Estimates, from a fitted model

ML-estimated enthalpy of formation ΔH_f [eV/atom]
PaCl₃O [C2/m, no. 12], -2.60
uranium dialuminide [P6/mmm, no. 191], -0.31
CrU₂N₃, -1.42
Cs₂KPuCl₆, -2.38
Th₃Sn [Pm3̄n, no. 223], -0.43
U₂SiLi₄S₁₀, -1.41
UOs, -0.23
Np₂S₅, -1.55